FLa2O7TaTh (P-1)
functional: ML-HSE06 hybrid DFT
remark: without LO-TO splitting
highest-frequency Γ mode without LO–TO splitting: 787 cm⁻¹

Ta5B6 on GaAs(001)
functional: ML-r2SCAN meta-GGA
areal energy density of the interface: 1.79 J/m2

Si10Se90 glass
functional: ML-r2SCAN+D3
remark: a learned potential made the glass
predicted bandgap energy with band tails omitted: 1.75 eV

Bi3Ga5O12 (P2/m)
functional: ML-r2SCAN meta-GGA
effective mass of holes: 3.3 m_0